Rough figures, taken from calculations and perturbed at random

Compound  Case  Method  Result
rhombohedral LaAlO3  N at an O site paired with a vacant Al site  approximate HSE06  thermodynamic +2/+1 level above the valence band 1.89 eV
wurtzite GaN  substitutional fluorine on the nitrogen sublattice paired with silicon substituting for gallium  approximate HSE06  binding energy evaluated at mid-gap -1.55 eV